This document contains no calculations or measurements, only machine-learned estimates of what each named method would give. Some random noise has been added.

For a system consisting of a pair of adjacent defects in monolayer WS2 comprising a single Br atom replacing S and an extra C atom on the monolayer, the estimated HSE06 pair binding energy (neutral charge states, negative if unbound) is 1.4 eV.
With estimated HSE06, the pair binding strength (energy by which the neutral pair lies below its separate neutral constituents) for the As_Si substitutional defect and one vanadium atom in place of a host Ge atom in adjacent positions in the SiGe lattice is 1.3 eV.
Evaluating the separation energy per unit area (after relaxation, impurity kept on the side that minimizes the energy) for Pt(111) deposited over F at a coverage of 3/4 ML on Ga-ended 211 MAX-type Ti2GaC(0001) (remark: not checked against measurements) with estimated r2SCAN gives 2.0 J/m².
Our estimated r2SCAN estimate of the interfacial dopant segregation energy for one S atom in place of a host Ge atom at the Ca/Ge(001) interface (remark: an idealized interface) is -5.22 eV.
Q: What is the estimated r2SCAN segregation energy (dopant energy at the best interface site minus that inside the semiconductor) for one Au atom in an interstitial position at the interface between Ta2B and Si(111) (remark: an idealized interface)? A: about -2.46 eV.
For a system consisting of one As atom in place of a host Si atom placed at the WSi2-on-SiGe(110) interface (remark: an idealized interface), the estimated r2SCAN bulk-to-interface transfer energy (dopant energy at the best interface site minus that in the semiconductor) is -0.97 eV.
Q: What is the estimated r2SCAN+rVV10 impurity-modified work of separation for a layer of Pt(001) on a substrate of LiCl(001) (rock salt structure) with 5.8e14 C atoms per square centimetre sandwiched between them (remark: this method failed a lab check: a work of adhesion's change between two substrates)? A: about 0.6 J/m2.
